Estimated by a model fitted to DFT

Compound, Theory, Work of separation [J m-2]
tetragonal K2PtCl4 (001)/cubic Cs2PtCl6 (100) interface, ML-predicted r2SCAN+rVV10, 0.53
Cmcm ZrSi2(021) on Pm-3m Pd3Sn(110), ML-predicted r2SCAN+rVV10, 3.45